# Output of a DFT surrogate

I41/a BaMoO4(101) on Fd-3m ZnAl2O4(110)
functional: ML-r2SCAN+rVV10
remark: this method failed a lab check
work of separation: 1.07 J/m²

CdS [P6422], interstitial S, in the growth that favours it most
functional: ML-r2SCAN+rVV10 with HSE06 band edges
remark: further charges may be stable
formation energy with Fermi level in mid gap: 1.17 eV

GaSeO₃ [P-31m]
functional: ML-r2SCAN+rVV10
electron effective mass: 0.83 electron masses

Ba₂Sr₂SnTe₂ [P-1]
functional: ML-r2SCAN+rVV10
shear modulus: 15.3 GPa